compound	symmetry	case	method	remark	result
La2ZnAl3	Fmmm	-	ML-r²SCAN	-	plasma frequency 2.9 eV
ZrRu contact on AlGaN2(10-10)	-	-	ML-r2SCAN with HSE06 band edges	this method failed a lab check	electron injection barrier 1.4 eV
amorphous Mo87Ni13 oxide	-	-	ML-r2SCAN with HSE06's shift	a learned potential made the glass; this method failed a lab check	predicted Tauc band gap 3.9 eV
NiAl(110)/rock salt-type ZrN(110)	-	-	ML-r2SCAN+rVV10	this method failed a lab check	interfacial work of separation 2.9 J m⁻²
CaLi4At3H9	Cc	-	ML-r²SCAN	without LO-TO splitting	maximum zone-center phonon frequency (no LO-TO splitting) 2321 1/cm
amorphous Sc2O3-Ta2O5 (molar ratio 65:35)	-	-	ML-r2SCAN+rVV10	a learned potential made the glass	density 5.8 g/cm3
GeRuIrTe3	Pca21	-	ML-r²SCAN	-	predicted energy band gap 0.0 eV
Mo2Nb10K3O22	P4/mmm	-	ML-PBEsol	-	ΔH_f -2.4 eV atom⁻¹
rhombohedral KDyS2(10-14)/tetragonal LuPO4(100) junction	-	-	ML-r2SCAN+rVV10	this method failed a lab check	interfacial work of separation 0.7 J m⁻²
Al9Co2Sr	P6/mmm	one aluminum and one cobalt atom with their lattice sites swapped, charge: 0	ML-r²SCAN	-	formation energy of a close antisite pair 3.5 eV
Ge2VO6	C2/c	-	ML-HSE06	-	high-frequency dielectric constant 3.7
AlAsO3	R-3	(01-12) surface	an ML model of the study of adsorption in HSE06 (starting from r2SCAN's structures)	-	OH adsorption energy (HSE06) 1.8 eV
Zr2MnSr3	P63/mmc	neutral Mn vacancy, Mn-rich	ML-r²SCAN	-	E_form 0.9 eV
Cs2K2TePdCl11	Imma	-	ML-r2SCAN+rVV10	-	conduction-band effective mass 3 m_e
SnNaF3	Pnma	-	ML-r2SCAN+U	without LO-TO splitting	maximum zone-center phonon frequency (no LO-TO splitting) 455 1/cm
Ca5Au2 contact on GaN(000-1)	-	-	ML-r²SCAN	-	specific interface energy γ_i 0.8 J m⁻²